Output of a DFT surrogate for known or invented materials (not calculations):

With ML-r2SCAN+rVV10 with HSE06 band edges, we obtain for NiSi2(110) [Fm-3m]/MgO(100) [Fm-3m] (remark: this method failed a lab check) a Schottky barrier to the conduction band of 4.58 eV.

With ML-r2SCAN+rVV10 with HSE06 band edges, we obtain for Hf5Te4(110) [I4/m]/SrTiO3(100) [Pm-3m] (remark: this method failed a lab check) a Schottky barrier to the conduction band of 0.18 eV.

Calculations on Pt(100) [Fm-3m]/Zr3GeO8(101) [I-42m] with ML-r2SCAN+rVV10 with HSE06 band edges (remark: this method failed a lab check) yield a Schottky barrier to the conduction band of 2.82 eV.

With ML-r2SCAN+rVV10 with HSE06 band edges, we obtain for Cu3Sn(001) [Pmmn]/NiO(100) [Fm-3m] (remark: this method failed a lab check) a Schottky barrier to the conduction band of 2.61 eV.

Calculations on TiN(100) [Fm-3m]/CdSe(110) [F-43m] with ML-r2SCAN+rVV10 with HSE06 band edges (remark: this method failed a lab check) yield a Schottky barrier to the conduction band of -0.17 eV.

Calculations on Immm Nb3B4(001) on P4/nmm NdSF(001) with ML-r2SCAN+rVV10 with HSE06 band edges (remark: this method failed a lab check; 4f levels left out) yield a Schottky barrier to the conduction band of -0.19 eV.

With ML-r2SCAN+rVV10 with HSE06 band edges, we obtain for TiSi2(010) [Cmcm]/ZnIn2Te4(100) [I-4] (remark: this method failed a lab check) a Schottky barrier to the conduction band of 0.85 eV.

Calculations on TaIr3(110) [Pm-3m]/InGaP2(100) [P-4m2] [zincblende (110)] with ML-r2SCAN+rVV10 with HSE06 band edges (remark: this method failed a lab check) yield a Schottky barrier to the conduction band of 0.88 eV.

Calculations on TbMg(110) [Pm-3m]/LaAlO3(110) [Pm-3m] with ML-r2SCAN+rVV10 with HSE06 band edges (remark: this method failed a lab check; 4f levels left out) yield a Schottky barrier to the conduction band of 0.40 eV.

Calculations on Co2Si(001) [Pnma]/LaSeF(10-10) [P63/mmc] with ML-r2SCAN+rVV10 with HSE06 band edges (remark: this method failed a lab check) yield a Schottky barrier to the conduction band of 0.81 eV.

Calculations on Cu3Sn(001) [Pmmn]/GaPO4(0001) [P3121] with ML-r2SCAN+rVV10 with HSE06 band edges (remark: this method failed a lab check) yield a Schottky barrier to the conduction band of 2.65 eV.

Calculations on Ti5Si3(10-10) [P63/mcm]/CaO(100) [Fm-3m], lattice match 2 with ML-r2SCAN+rVV10 with HSE06 band edges (remark: this method failed a lab check) yield a Schottky barrier to the conduction band of 0.78 eV.

With ML-r2SCAN+rVV10 with HSE06 band edges, we obtain for PtSi(011) [Pnma]/CdTe(110) [F-43m] (remark: this method failed a lab check) a Schottky barrier to the conduction band of 0.34 eV.

Calculations on Ir(110) [Fm-3m]/SrP(10-10) [P-62m] with ML-r2SCAN+rVV10 with HSE06 band edges (remark: this method failed a lab check) yield a Schottky barrier to the conduction band of 0.47 eV.

Calculations on ErAs(100) [Fm-3m]/CdS(110) [F-43m] with ML-r2SCAN+rVV10 with HSE06 band edges (remark: this method failed a lab check; 4f levels left out) yield a Schottky barrier to the conduction band of 0.30 eV.

With ML-r2SCAN+rVV10 with HSE06 band edges, we obtain for PtCoO2(0001) [R-3m]/RbH(100) [Fm-3m] (remark: this method failed a lab check) a Schottky barrier to the conduction band of 0.35 eV.